Estimates for ideal, clean interfaces

Q: What does estimated r²SCAN+rVV10 give for a hexagonal BaAg$_5$(10$\bar{1}$0)/monoclinic SrAl$_4$O$_7$(100) junction (remark: this method failed a lab check: work of separation)?
A: The work per unit area to separate the interface into two free surfaces is 0.98 J/m2.

Q: What does estimated r²SCAN+rVV10 give for an orthorhombic NiB(010)/tetragonal Mo$_3$B$_2$(201) junction?
A: The work per unit area to separate the interface into two free surfaces is 3.68 J/m2.

Task: estimate the estimated r²SCAN+rVV10 result for a hexagonal Ti$_5$Si$_3$(0001)/tetragonal Pa(101) junction.
Answer: work per unit area to separate the interface into two free surfaces 3.41 J/m2

Task: estimate the estimated r²SCAN+rVV10 result for P63/mmc Zr(10-10) on I4/mcm Pt3Ge(211).
Answer: work per unit area to separate the interface into two free surfaces 5.02 J/m2